Crystal	Space group	System	Method	Work function [eV]
La3Pr3Ti4Sn3Pb3	R3m	(10-14) surface	ML-r2SCAN	3.3
cubic ScNbV2 (110) surface	Fm-3m	-	ML-PBEsol	4.0
GaPt3	Pm-3m	(111) surface	ML-r2SCAN	5.2
hexagonal BaAuSn (10-10) surface	P6_3mc	-	ML-r2SCAN	2.4
tetragonal HoFe2Rh2 (103) surface	I4/mmm	-	ML-r2SCAN	3.9
ScHf3N2	P-3m1	(01-13) surface	ML-PBEsol	3.6
trigonal Y2TiC2 (0001) surface	P-3m1	-	ML-vdW-DF3-opt2	3.9
Hf2InN	P63/mmc	(10-10) surface	ML-r2SCAN	3.7